Surrogate-model predictions

Task: estimate the ML-estimated hybrid DFT (HSE06) result for Sc on the La site neighboring Sn on the La site in rhombohedral LAO (space group R-3c).
Answer: binding energy (positive if they attract) (Sc_La(0) + Sn_La(-1) → Sc_La–Sn_La(-1)) 0.11 eV